the orthorhombic La₄O₄Se₃(110)/orthorhombic SrZnO₂(001) interface was studied in ML-r²SCAN+rVV10 with HSE06 band edges, where its valence offset (film less substrate) equals 1.49 eV.
Within ML-r²SCAN+rVV10, BaTa₃₆Sc₁₀P₄ [P4/mmm] is found to have a bulk modulus of 116 GPa.
Within ML-r²SCAN+rVV10, C₈H₁₄O₁₀ [P2₁/c] is found to have a mean electron mass of 6.2 electron masses.
Within ML-r²SCAN+rVV10, amorphous SiN₀.₃₃₃ (mass density 2.540 g cm⁻³) (remark: a learned potential made the glass) is found to have a Young's modulus of 146 GPa.